AgUI4H2 (space group C2)
functional: ML-r2SCAN+U
electron effective mass: 9.2 m_0

Ca4TaFeNi3Pd3 (space group R3)
functional: ML-r²SCAN
bulk elastic modulus: 84 GPa

KLa<sub>2</sub>CuS<sub>4</sub> (space group Cmcm, #63)
functional: ML-r2SCAN+rVV10
estimated VBM–CBM gap: 1.21 eV

CaGaH6I2O6 (space group P21/c), (011) surface, from the bulk band edges
functional: ML-r²SCAN
ionisation energy: 6.05 eV